| formula | symmetry | functional | remark | top optical phonon [cm⁻¹] |
|---|---|---|---|---|
| V₄Li₃S₁₂ | P1 | ML-r²SCAN | without LO-TO splitting | 537 |